{"formula": "Al2H4Li2O8", "sg": "P2_1/c", "case": "at 300 kelvin", "xc": "ML-r²SCAN+rVV10", "lattice thermal conductivity of a polycrystal with 100 nm grains [W/(m K)]": 5.6}
{"formula": "BaFeO8S2", "sg": "P-1", "case": "at 300 kelvin", "xc": "ML-r²SCAN+U", "lattice thermal conductivity of a polycrystal with 100 nm grains [W/(m K)]": 1.32}
{"formula": "Ba3NbAs3O", "sg": "Pnma", "case": "at 300 K", "xc": "ML-r²SCAN+rVV10", "lattice thermal conductivity of a polycrystal with 100 nm grains [W/(m K)]": 1.43}
{"formula": "NbO7PTi", "sg": "P2_1", "case": "at 300 kelvin", "xc": "ML-r²SCAN", "lattice thermal conductivity of a polycrystal with 100 nm grains [W/(m K)]": 2.36}
{"formula": "H5Np3O30Sr10U2", "sg": "P2_1/c", "case": "at 300 kelvin", "xc": "ML-r²SCAN", "lattice thermal conductivity of a polycrystal with 100 nm grains [W/(m K)]": 1.27}
{"formula": "Ba2PrPaNb3AsO12", "sg": "R-3", "case": "at 300 K", "xc": "ML-r²SCAN", "lattice thermal conductivity of a polycrystal with 100 nm grains [W/(m K)]": 1.57}
{"formula": "cesium beryllium silver fluoride (Cs3Be4AgF16)", "sg": "P2_12_12_1", "case": "at 300 kelvin", "xc": "ML-r²SCAN", "lattice thermal conductivity of a polycrystal with 100 nm grains [W/(m K)]": 0.54}
{"formula": "Gd2O2S", "sg": "P-3m1", "case": "at 300 kelvin", "xc": "ML-r²SCAN", "lattice thermal conductivity of a polycrystal with 100 nm grains [W/(m K)]": 7.8}
{"formula": "indium gallium phosphide (InGa3P4)", "sg": "P-43m", "case": "at 300 kelvin", "xc": "ML-r²SCAN+rVV10", "lattice thermal conductivity of a polycrystal with 100 nm grains [W/(m K)]": 15.8}
{"formula": "indium tungsten oxide (InWO4)", "sg": "P-1", "case": "at 300 kelvin", "xc": "ML-r²SCAN", "lattice thermal conductivity of a polycrystal with 100 nm grains [W/(m K)]": 3.98}
{"formula": "rubidium lutetium sulfide (RbLuS2)", "sg": "R-3m", "case": "at 300 kelvin", "xc": "ML-r²SCAN+rVV10", "lattice thermal conductivity of a polycrystal with 100 nm grains [W/(m K)]": 3.45}
{"formula": "LaCl3", "sg": "Cmcm", "case": "at 300 K", "xc": "ML-r²SCAN+rVV10", "lattice thermal conductivity of a polycrystal with 100 nm grains [W/(m K)]": 2.03}
{"formula": "molybdenum manganese oxide (MoMnO4)", "sg": "Pnc2", "case": "at 300 kelvin", "xc": "ML-r²SCAN", "lattice thermal conductivity of a polycrystal with 100 nm grains [W/(m K)]": 3.75}
{"formula": "MgSb6Si2Sr4", "sg": "Fddd", "case": "at 300 kelvin", "xc": "ML-r²SCAN", "lattice thermal conductivity of a polycrystal with 100 nm grains [W/(m K)]": 0.93}
{"formula": "mercury cadmium telluride (HgCd2Te3)", "sg": "Cc", "case": "at 300 kelvin", "xc": "ML-r²SCAN+rVV10", "lattice thermal conductivity of a polycrystal with 100 nm grains [W/(m K)]": 0.57}
{"formula": "AgInS4Te6Zn2", "sg": "P-1", "case": "at 300 kelvin", "xc": "ML-r²SCAN", "lattice thermal conductivity of a polycrystal with 100 nm grains [W/(m K)]": 0.59}
{"formula": "FeGa2O6Te", "sg": "C2/c", "case": "at 300 kelvin", "xc": "ML-r²SCAN", "lattice thermal conductivity of a polycrystal with 100 nm grains [W/(m K)]": 4.5}
{"formula": "Ba2FO4RbSi", "sg": "I4/mcm", "case": "at 300 kelvin", "xc": "ML-r²SCAN", "lattice thermal conductivity of a polycrystal with 100 nm grains [W/(m K)]": 1.56}
{"formula": "Cu4MgS7Si2", "sg": "C2", "case": "at 300 kelvin", "xc": "ML-r²SCAN", "lattice thermal conductivity of a polycrystal with 100 nm grains [W/(m K)]": 1.91}
{"formula": "ZnGa2TiO6", "sg": "P21/c", "case": "at 300 K", "xc": "ML-r²SCAN", "lattice thermal conductivity of a polycrystal with 100 nm grains [W/(m K)]": 2.71}
{"formula": "Mn2CdGeS3O13", "sg": "Pmc21", "case": "at 300 K", "xc": "ML-r²SCAN+U+rVV10", "lattice thermal conductivity of a polycrystal with 100 nm grains [W/(m K)]": 1.28}
{"formula": "IOPr", "sg": "P4/nmm", "case": "at 300 kelvin", "xc": "ML-r²SCAN", "lattice thermal conductivity of a polycrystal with 100 nm grains [W/(m K)]": 4.17}
{"formula": "AsCrO6Sn", "sg": "P4_2nm", "case": "at 300 kelvin", "xc": "ML-r²SCAN+U", "lattice thermal conductivity of a polycrystal with 100 nm grains [W/(m K)]": 13.4}
{"formula": "Dy2Ga3Pt2Re3Sb2", "sg": "P2_1", "case": "at 300 kelvin", "xc": "ML-r²SCAN", "lattice thermal conductivity of a polycrystal with 100 nm grains [W/(m K)]": 1.81}
{"formula": "ZnGa2CeAs4", "sg": "I-42m", "case": "at 300 K", "xc": "ML-r²SCAN+rVV10", "lattice thermal conductivity of a polycrystal with 100 nm grains [W/(m K)]": 4.7}
{"formula": "KYbSiO4", "sg": "Pnma", "case": "at 300 K", "xc": "ML-r²SCAN", "lattice thermal conductivity of a polycrystal with 100 nm grains [W/(m K)]": 2.51}
{"formula": "strontium lanthanum zinc nitride (SrLa2Zn2N4)", "sg": "P2_1/m", "case": "at 300 kelvin", "xc": "ML-r²SCAN", "lattice thermal conductivity of a polycrystal with 100 nm grains [W/(m K)]": 2.28}
{"formula": "BePSe", "sg": "C2/m", "case": "at 300 K", "xc": "ML-r²SCAN+rVV10", "lattice thermal conductivity of a polycrystal with 100 nm grains [W/(m K)]": 15.9}
{"formula": "bismuth gallium oxide (BiGaO3)", "sg": "Pmc2_1", "case": "at 300 kelvin", "xc": "ML-r²SCAN", "lattice thermal conductivity of a polycrystal with 100 nm grains [W/(m K)]": 2.24}
{"formula": "iron bromide (FeBr2)", "sg": "C2/m", "case": "at 300 kelvin", "xc": "ML-r²SCAN+U+rVV10", "lattice thermal conductivity of a polycrystal with 100 nm grains [W/(m K)]": 2.27}
{"formula": "Zn2CoGaO5", "sg": "P63/mmc", "case": "at 300 K", "xc": "ML-r²SCAN", "lattice thermal conductivity of a polycrystal with 100 nm grains [W/(m K)]": 16.8}
{"formula": "K2ZnS2", "sg": "Ibam", "case": "at 300 K", "xc": "ML-r²SCAN", "lattice thermal conductivity of a polycrystal with 100 nm grains [W/(m K)]": 1.32}